Surrogate-model predictions

crystal	functional	remark	result
film of Ir (111) on Hf-ended orthorhombic perovskite-structured SrHfO3 (101)	surrogate r²SCAN+rVV10	this method failed a lab check: a work of adhesion's change between two substrates	ideal work of separation (W_sep) 1.57 J m⁻²
film of rhombohedral AlF3 (0001) on β-BeO2H2 (101)	surrogate r²SCAN+rVV10	-	separation work 1.16 J m⁻²